{"formula": "a-Se-Ta-S-Ag (23 at.% Ta, 22 at.% S and 12 at.% Ag, balance Se)", "xc": "ML-r2SCAN with HSE06's shift", "remark": "a learned potential made the glass; this method failed a lab check", "predicted Tauc optical gap [eV]": 1.64}
{"formula": "RuZn3/Si (001) metal-semiconductor junction", "xc": "ML-r2SCAN with HSE06 band edges", "remark": "this method failed a lab check", "n-type Schottky barrier height [eV]": 0.48}
{"formula": "PtTe–monolayer MoSSe (S side down) interface", "xc": "ML-r2SCAN+rVV10", "unrelaxed W_sep [J/m^2]": 0.34}
{"formula": "Y0.5Bi0.5ScO3/Sr0.5Pb0.5TiO3 on PbSnO3(001)", "xc": "an ML model of a dielectric-dependent hybrid+SOC", "remark": "this method failed a lab check", "conduction band lineup (second layer measured from the first layer) [eV]": -1.38}
{"formula": "amorphous SiO2/HfO2 stack with an oxide layer whose cations are 50% technetium and 50% yttrium", "xc": "ML-r2SCAN", "remark": "a learned potential made the glass; this method failed a lab check; the HfO2 is largely crystalline", "threshold voltage shift [V]": -0.296}
{"formula": "Cu2ZnSiTeSe3", "sg": "P1, #1", "xc": "ML-HSE06", "predicted E_g [eV]": 1.69}
{"formula": "Bi4SrTe7", "sg": "P-3m1, #164", "xc": "ML-r2SCAN", "clamped-ion permittivity ε_∞ computed with the r2SCAN functional": 17.6}
{"formula": "HgCd2Ir2", "sg": "R-3m, #166", "xc": "ML-r2SCAN+rVV10", "formation enthalpy [eV per atom]": 0.11}
{"formula": "YAcS3", "sg": "Pnma, #62", "xc": "ML-r2SCAN+rVV10", "isotope-pure κ_ph at T = 300 K, averaged over directions (BTE, r2SCAN) [W/(m·K)]": 1.78}
{"formula": "Nd3WO6(BO3)", "sg": "P63", "xc": "ML-r2SCAN", "remark": "without LO-TO splitting", "highest-frequency Γ mode without LO–TO splitting [cm⁻¹]": 1330}
{"formula": "Fr3CsPd2I4Cl8", "sg": "P21/m, #11", "xc": "ML-r2SCAN+rVV10", "shear modulus G [GPa]": 7.0}
{"formula": "Y2Rh15Ga2(01-15) surface", "sg": "R-3m, #166", "xc": "ML-r2SCAN", "surface energy per unit area [J/m^2]": 1.97}
{"formula": "Co-B-W-Y metallic glass (12 at.% B, 7 at.% W and 2 at.% Y, balance Co)", "xc": "ML-r2SCAN", "remark": "a learned potential made the glass", "mass density (ρ) [g/cm3]": 9.53}
{"formula": "In3AsTe2Se", "sg": "Cm, #8", "xc": "ML-HSE06", "optical dielectric constant": 8.6}
{"formula": "C15H12S4", "sg": "P21212, #18", "case": "S_i center", "xc": "ML-HSE06", "remark": "further charges may be stable", "(+1/0) donor level above the valence band [eV]": 0.20}
{"formula": "Cs2Ba2(CO3)3", "sg": "I213, #199", "xc": "ML-HSE06", "optical dielectric constant": 2.56}